Calculated results with some random noise added

With approximate HSE06, we obtain for the Lu<sub>Hf</sub>-Sn<sub>Hf</sub> complex in baddeleyite-type HfO<sub>2</sub> an E<sub>bind</sub> ((Lu<sub>Hf</sub>-Sn<sub>Hf</sub>) (q = -1) formed from Lu<sub>Hf</sub> (q = -1) + Sn<sub>Hf</sub> (q = 0), positive means attraction) of 0.02 eV.